Formula, Method, Remark, Work of separation [J/m²]
film of SrMg2As2(10-11) on GaInAs2(100) (P-4m2) [zincblende (110)], ML-r²SCAN+rVV10, this method failed a lab check, 0.56
film of ScSb(100) on WSn2(001) (I4/mmm), ML-r²SCAN+rVV10, this method failed a lab check, 1.06
film of Y2GeO5(10-1) on TiC(100), ML-r²SCAN+rVV10, this method failed a lab check, 1.10
film of Au(111) on Rb2Se3(110), ML-r²SCAN+rVV10, this method failed a lab check, 0.57